* KLaCoWO6 (No. 4): ML-r2SCAN+U stiffness matrix element C11 222 GPa
* lithium vanadium gallium telluride Li4V2Ga3Te12 (No. 12): ML-r2SCAN+rVV10 stiffness matrix element C11 48 GPa
* SrYCuSe2S (No. 63): ML-r2SCAN+rVV10 stiffness matrix element C11 126 GPa
* Sr6Ga10Ir5Pt8Au2 (No. 109): ML-DFT-r2SCAN stiffness matrix element C11 178 GPa
* C16H26Co2O4P2 (No. 2): ML-r2SCAN+rVV10 stiffness matrix element C11 16 GPa
* lanthanum bismuth sulfide La5BiS4 (No. 139): ML-r2SCAN+rVV10 stiffness matrix element C11 130 GPa
* Zr7O12 (P-1): ML-DFT-r2SCAN stiffness matrix element C11 296 GPa
* NiCaP2O7 (No. 2): ML-DFT-r2SCAN stiffness matrix element C11 166 GPa
* Fe2Co5Bi5B10Ir3 (No. 59): ML-DFT-r2SCAN stiffness matrix element C11 254 GPa
* Ta4Fe3Pt intermetallic (No. 123): ML-DFT-r2SCAN stiffness matrix element C11 321 GPa
* ScZnGe2 (I4/mmm): ML-DFT-r2SCAN stiffness matrix element C11 163 GPa
* Rb3BaSrCa3 intermetallic (No. 6): ML-DFT-r2SCAN stiffness matrix element C11 15 GPa